Surrogate-model predictions for possibly hypothetical materials (not calculations).

At the ML-r²SCAN+rVV10 level, the (010) facet of InKTe5 (#63) shows an ionization potential of 4.21 eV.
At the ML-r2SCAN level, the (011) surface of Rb4HfO4 (P21/c) shows an ionization potential of 3.00 eV.
According to ML-r2SCAN, the (12-35) facet of Sr2Ga3H9O13 (#148) has an ionization potential of 6.19 eV.
According to ML-r2SCAN, the (100) facet of RbTaOI4 (#5) has an ionization potential of 6.28 eV.
According to ML-r2SCAN, the (31-1) surface of GdNi3O6 (C2/m) has an ionization potential of 5.28 eV.
According to ML-r2SCAN, the (110) surface of La2TbTiO6 (Pmmm) (remark: 4f levels left out) has an ionization potential of 2.45 eV.
At the ML-r²SCAN+U+rVV10 level, the (11-1) surface of Ta6Cu4GeO21 (C2/c) shows an ionization potential of 7.08 eV.
At the ML-r2SCAN level, the (100) facet of Ruddlesden–Popper Sr3Sn2O7 (#36) shows an ionization potential of 4.46 eV.
At the ML-r2SCAN level, the (10-11) facet of Ca3Ta2O8 (#166) shows an ionization potential of 5.35 eV.
At the ML-r²SCAN+D4 level, the (103) facet of Na2MgNpSe4 (#10) shows an ionization potential of 5.03 eV.
At the ML-r²SCAN+rVV10 level, the (0001) facet of RbTaO3 (#182) shows an ionization potential of 3.99 eV.
At the ML-r2SCAN level, the (0001) surface of RbY13B5C7N19 (P3m1) shows an ionization potential of 1.60 eV.
According to ML-r2SCAN, the (010) surface of Lu3YN4 (Cm) has an ionization potential of 3.15 eV.
According to ML-r2SCAN, the (010) facet of La4Sn2PaAsO13 (#31) has an ionization potential of 5.28 eV.
According to ML-r²SCAN+rVV10, the (10-2) facet of P4O7 (#14) has an ionization potential of 6.93 eV.
According to ML-r²SCAN+rVV10, the (10-2) facet of SrHgVF7 (#14) has an ionization potential of 5.78 eV.
According to ML-r²SCAN+U+rVV10, the (100) facet of ZnS2O5 (#15) has an ionization potential of 6.93 eV.
According to ML-r2SCAN, the (10-14) facet of CsAu2O3 (#166) has an ionization potential of 4.52 eV.
At the ML-r²SCAN+rVV10 level, the (100) facet of AgZn2AlS4 (#111) shows an ionization potential of 6.24 eV.
At the ML-r2SCAN level, the (150) facet of Th3CrN6 (#36) shows an ionization potential of 3.95 eV.
According to ML-r2SCAN, the (100) surface of MgSc2Se4 (Fd-3m) has an ionization potential of 5.96 eV.
At the ML-r²SCAN+U level, the (010) surface of Mg2Zn3Ti5O15 (Cc) shows an ionization potential of 6.84 eV.
According to ML-r2SCAN, the (112) surface of V2Tc2PdO8 (P4bm) has an ionization potential of 5.22 eV.
According to ML-r²SCAN+rVV10, the (001) facet of Pb6H5Se4N3 (#14) has an ionization potential of 4.64 eV.
At the ML-r²SCAN+rVV10 level, the (10-2) facet of Hg2SnO2Br2 (#14) shows an ionization potential of 6.30 eV.
At the ML-r2SCAN level, the (10-2) facet of NaAc3Te2H4Se (#14) shows an ionization potential of 4.88 eV.
At the ML-r²SCAN+rVV10 level, the (010) facet of AlCd6Cl4F11 (#71) shows an ionization potential of 7.99 eV.
According to ML-r²SCAN+rVV10, the (101) facet of Y3TaO7 (#63) has an ionization potential of 6.34 eV.
According to ML-r2SCAN, the (010) facet of ThV2O7 (#63) has an ionization potential of 8.42 eV.
According to ML-r2SCAN, the (1-10) facet of NbVCo2Ge2 (#2) has an ionization potential of 4.44 eV.
According to ML-r²SCAN+rVV10, the (110) surface of NaTmBr4 (C2/c) (remark: 4f levels left out) has an ionization potential of 7.11 eV.
At the ML-r2SCAN level, the (001) surface of Cu2CdGeS4 (I-42m) shows an ionization potential of 5.12 eV.